Estimates for ideal, clean interfaces

At the surrogate r²SCAN+rVV10 level, cubic Cu3Au(111)/cubic TaIr3(111) shows a work of separation of 4.3 J m⁻².
At the surrogate r²SCAN+rVV10 level, orthorhombic RuSb2(010)/rhombohedral B6As(10-11) shows a work of separation of 1.64 J m⁻².